Interstitial Pt in In7AlSb8 (F-43m, no. 216) was studied in an ML model of the study of a defect (r²SCAN+rVV10, against HSE06's band edges) (remark: further charges may be stable), where its ΔH_f of the defect at E_F = E_VBM + E_g/2 in its most favorable growth limit equals 2.18 eV.

Within ML-r²SCAN with HSE06 band edges, Y replacing Sr in SrCuScSe3 (P2_1/m, no. 11) (in the growth that favours it most) (remark: further charges may be stable) is found to have a formation energy (E_F = E_g/2) of 0.74 eV.

P replacing S in AlS (Pnma, no. 62) was studied in an ML model of the study of a defect (r²SCAN, against HSE06's band edges, with one trapped carrier's self-interaction removed) (remark: further charges may be stable), where its ΔH_f of the defect at E_F = E_VBM + E_g/2 in its most favorable growth limit equals 1.04 eV.

F replacing Se in Cu2CdGeTe2Se2 (C2, no. 5) (in the growth that favours it most) was studied in ML-r²SCAN+rVV10 with HSE06 band edges (remark: further charges may be stable), where its formation energy (E_F = E_g/2) equals 1.49 eV.

Within ML-r²SCAN with HSE06 band edges, O replacing N in YAl2N3 (Cm, no. 8) (in the growth that favours it most) (remark: further charges may be stable) is found to have a formation energy (E_F = E_g/2) of -0.68 eV.

Within ML-r²SCAN with HSE06 band edges, Mg replacing In in β-In2S3 (in the growth that favours it most) (remark: further charges may be stable) is found to have a formation energy (E_F = E_g/2) of 0.68 eV.

Al replacing Si in Tb3CuSiSe7 (P6_3, no. 173) (in the growth that favours it most) was studied in ML-r²SCAN with HSE06 band edges (remark: further charges may be stable), where its formation energy (E_F = E_g/2) equals -0.24 eV.

Ge on Se's site in KLiMnSe2 (I-4m2) was studied in an ML model of the study of a defect (r²SCAN+rVV10, against HSE06's band edges) (remark: further charges may be stable), where its ΔH_f of the defect at E_F = E_VBM + E_g/2 in its most favorable growth limit equals 2.27 eV.

Cl replacing O in Ga2Bi4O15 (Cmc2_1, no. 36) (in the growth that favours it most) was studied in ML-r²SCAN+rVV10 with HSE06 band edges (remark: further charges may be stable), where its formation energy (E_F = E_g/2) equals 1.28 eV.

Antisite Pd on the Sr sublattice in SrPdP2O7 (Imma, no. 74) (in the growth that favours it most) was studied in ML-r²SCAN with HSE06 band edges (remark: further charges may be stable), where its formation energy (E_F = E_g/2) equals 0.92 eV.

Within an ML model of the study of a defect (r²SCAN+rVV10, against HSE06's band edges), interstitial Li in ScAsTe (P2_13, no. 198) (remark: further charges may be stable) is found to have a ΔH_f of the defect at E_F = E_VBM + E_g/2 in its most favorable growth limit of 1.06 eV.

Within ML-r²SCAN with HSE06 band edges, interstitial H in CaGe4O9 (C2) (in the growth that favours it most) (remark: further charges may be stable) is found to have a formation energy (E_F = E_g/2) of -0.07 eV.

A vacant O site in LiNiVO4 (Imma, no. 74) (in the growth that favours it most) was studied in ML-r²SCAN with HSE06 band edges (remark: further charges may be stable), where its formation energy (E_F = E_g/2) equals 1.20 eV.

Mg replacing Ga in CdGa4P4S (R3m, no. 160) (in the growth that favours it most) was studied in ML-r²SCAN with HSE06 band edges (remark: further charges may be stable), where its formation energy (E_F = E_g/2) equals 0.47 eV.

Within an ML model of the study of a defect (r²SCAN, against HSE06's band edges, with one trapped carrier's self-interaction removed), Li replacing Zn in Zn8Se7S (F-43m, no. 216) (remark: further charges may be stable) is found to have a ΔH_f of the defect at E_F = E_VBM + E_g/2 in its most favorable growth limit of -0.11 eV.

A vacant K site in KTaS4 (C2/c, no. 15) (in the growth that favours it most) was studied in ML-r²SCAN+rVV10 with HSE06 band edges (remark: further charges may be stable), where its formation energy (E_F = E_g/2) equals 0.55 eV.

Within an ML model of the study of a defect (r²SCAN, against HSE06's band edges), Ni replacing Ga in GaP (P6_3mc, no. 186) (remark: further charges may be stable) is found to have a ΔH_f of the defect at E_F = E_VBM + E_g/2 in its most favorable growth limit of 1.18 eV.

F on O's site in Sr3(PO4)2 (R-3m) (in the growth that favours it most) was studied in ML-r²SCAN with HSE06 band edges (remark: further charges may be stable), where its formation energy (E_F = E_g/2) equals 1.29 eV.

Within ML-r²SCAN+rVV10 with HSE06 band edges, Fe replacing Sc in Sc2CF2 (P-3m1, no. 164) (in the growth that favours it most) (remark: further charges may be stable) is found to have a formation energy (E_F = E_g/2) of 2.44 eV.

Within an ML model of the study of a defect (r²SCAN+rVV10, against HSE06's band edges, with one trapped carrier's self-interaction removed), La replacing Cd in CdBe3Se4 (Pmc2_1, no. 26) (remark: further charges may be stable) is found to have a ΔH_f of the defect at E_F = E_VBM + E_g/2 in its most favorable growth limit of 2.25 eV.

P replacing S in CaY4S7 (Cm, no. 8) (in the growth that favours it most) was studied in ML-r²SCAN+rVV10 with HSE06 band edges (remark: further charges may be stable), where its formation energy (E_F = E_g/2) equals 1.19 eV.

Within an ML model of the study of a defect (r²SCAN+rVV10, against HSE06's band edges), Cs replacing Ba in Ba2Ag4TeSeS2 (I4cm, no. 108) (remark: further charges may be stable) is found to have a ΔH_f of the defect at E_F = E_VBM + E_g/2 in its most favorable growth limit of -0.01 eV.

Within ML-r²SCAN with HSE06 band edges, Al on Ge's site in Ge(SeO3)2 (P21/c) (in the growth that favours it most) (remark: further charges may be stable) is found to have a formation energy (E_F = E_g/2) of -0.19 eV.

Within ML-r²SCAN+rVV10 with HSE06 band edges, Te on S's site in Zn4TeS3 (R3m) (in the growth that favours it most) (remark: further charges may be stable) is found to have a formation energy (E_F = E_g/2) of 0.04 eV.